Neural-network predictions for real and hypothetical materials (not first-principles results).

ML-r2SCAN run on Ba7CaCu4Fe4O24 (R3m), neutral O vacancy, O-rich finished: formation energy E_f = -0.17 eV
ML-r2SCAN run on CuCo4InS8 (F-43m) finished: static dielectric constant ε0 = 14.0
ML-r2SCAN+rVV10 with HSE06 band edges run on Ce(001) on YAlO3(001) (orthorhombic perovskite structure) finished: φBn = 2.55 eV
ML-r2SCAN run on crystalline TaC on top of Al2O3 (remark: a learned potential made the glass; this method failed a lab check) finished: eWF = 3.80 eV
ML-r2SCAN+rVV10 run on SrCa9Se9S (Pbcn) (remark: without LO-TO splitting) finished: highest optical phonon frequency at Γ = 267 cm⁻¹
ML-r2SCAN run on Nb-Cu-In compound Nb3Cu4In4 (Immm) finished: intrinsic resistivity at 300 K = 38.0 μΩ cm
ML-r2SCAN+rVV10 with HSE06 band edges run on Imm2 Cu2SnTe3(010) on Pna21 MgSiN2(010) (remark: this method failed a lab check) finished: φBn = 3.08 eV
ML-r2SCAN run on sodium titanium carbide (NaTi4C5) (R-3m), (10-17) facet finished: γ_surf = 1.21 J m⁻²